Within ML-r²SCAN, the (001) surface of FeCo6Ag3 (P21/m) is found to have a surface energy of 0.96 J/m2.

Within ML-r²SCAN, AlZrSb₂ (Amm2, #38) is found to have a plasma frequency of 3.93 eV.

Within ML-r²SCAN, a SnTl/HfSiO₄ gate stack (remark: a learned potential made the glass) is found to have a unrelaxed work of separation of 0.20 J/m².

Within ML-r²SCAN, In₂Mg₁₅La₂ (R3̄m, #166) is found to have an estimated band gap of 0.00 eV.

Within ML-r²SCAN+rVV10, dilute substitutional O in Ru (P6₃/mmc, #194) is found to have a heat of solution from its element of 1.54 eV.

Within ML-r²SCAN+rVV10 with HSE06 band edges, Au(001) on SrO-ended SrTiO3(001) (cubic perovskite structure) is found to have an electron barrier of 1.93 eV.

Within ML-r²SCAN, HgReTi₂ (Fm3̄m, #225) is found to have a bulk modulus of 179 GPa.

Within ML-r²SCAN, a (112̄)-oriented surface of WMgSr₂O₆ (P2₁/c, #14) (from the bulk band edges) is found to have an ionization energy of 6.80 eV.

Within ML-r²SCAN, a crystalline Au₃Ta/ZrO₂ gate stack (remark: a learned potential made the glass; this method failed a lab check) is found to have an effective work function of 4.24 eV.

Within ML-r²SCAN+rVV10 with HSE06 band edges, the ML InSe/Sc (0001) interface (remark: this method failed a lab check) is found to have an electron barrier of 0.91 eV.

the ML HfSe₂/Au (111) interface was studied in ML-r²SCAN+rVV10 with HSE06 band edges (remark: this method failed a lab check), where its electron barrier equals 0.25 eV.

A (213)-oriented surface of La₂SO₆ (I4/m, #87) was studied in ML-r²SCAN+rVV10, where its ionization energy equals 6.46 eV.

Antisite Sc on the Si sublattice in Sc₂Si₂O₇ (C2/c, #15) was studied in ML-DD-RSH-CAM (remark: further charges may be stable), where its transition level above valence band (0/-1) equals 2.62 eV.

Within ML-r²SCAN+rVV10, ScY₂Se₃ (Immm, #71) is found to have a shear modulus of 40.3 GPa.

the Pb (111)/La₂SiO₅ (100) interface was studied in ML-r²SCAN+rVV10 with HSE06 band edges, where its electron barrier equals 2.72 eV.

Within ML-r²SCAN with HSE06's shift, melt-quenched amorphous aluminum titanium lithium silicon oxide (Al₀.₅Ti₀.₂₄Li₀.₁₄Si₀.₁₂O₁.₅₄) (remark: a learned potential made the glass; this method failed a lab check) is found to have an estimated Tauc gap of 4.51 eV.

Within ML-r²SCAN, the (001) surface of ZrFeRu2 (P4/mmm) is found to have a work function of 3.49 eV.

Within ML-r²SCAN, NaCuS₂Se₈ (Ibca, #73) is found to have an estimated band gap of 0.53 eV.

Within ML-r²SCAN+U, CdSrCa₆O₈ (P4/mmm, #123) is found to have a bulk modulus of 114 GPa.

Within ML-r²SCAN, K2AgRhCl6 (P-3m1) is found to have an electronic permittivity by r2SCAN of 3.39.

Mn4Al9 (P63/mmc) was studied in ML-r²SCAN, where its bulk modulus equals 96 GPa.

Within ML-r²SCAN with HSE06 band edges, W substituting for Sb in InAg₂SbS₄ (I4̄, #82) (remark: further charges may be stable) is found to have a transition level above valence band (+1/0) of 0.95 eV.

CoSrCN (R32, #155) was studied in ML-r²SCAN, where its hole mass equals 1.06 m_e.

Within ML-r²SCAN+rVV10, hexagonal InGaO₃ (0001) on a perovskite YCrO₃ (001) substrate (remark: this method failed a lab check) is found to have a work of separation of 2.63 J/m².

Within ML-r²SCAN, a neutral Ca vacancy in Ca8Si6Ag6Pt3 (Pmm2) (Ca-rich) is found to have a defect formation energy of 2.96 eV.

melt-quenched amorphous Hf₂₆.₆La₁₀.₂Si₁.₁O₄₄.₇N₁₇.₄ was studied in ML-r²SCAN with HSE06's shift (remark: a learned potential made the glass; this method failed a lab check), where its estimated Tauc gap equals 3.69 eV.

Within ML-r²SCAN, Li3Co2Cu6As4 (R3m) is found to have a phonon-limited resistivity at 300 K of 39.4 μΩ cm.

Within ML-r²SCAN, Ca6Y5Au (Cmmm) is found to have an estimated band gap of 0.00 eV.

Diffusion of interstitial Be in BeO (P6₃mc, #186) (ion charge: 2, path: the easiest) was studied in ML-HSE06 on a learned potential's paths, where its migration barrier equals 0.32 eV.

a NaSbO₃/BiLuO₃ heterostructure on Ba₀.₅Pb₀.₅Zr₀.₅Ge₀.₅O₃(001) was studied in an ML model of a dielectric-dependent hybrid with spin–orbit coupling (remark: this method failed a lab check), where its electron barrier from the first layer into the second equals 2.39 eV.

Within ML-r²SCAN+rVV10 with HSE06 band edges, a cubic TiC (100)/cubic GaP (110) Schottky contact (remark: this method failed a lab check) is found to have an electron barrier of 1.09 eV.

Within ML-r²SCAN, Rh₂Al₉Ca₂Ba₅ (Pnc2, #30) is found to have a phonon-limited resistivity at 300 K of 102 μΩ cm.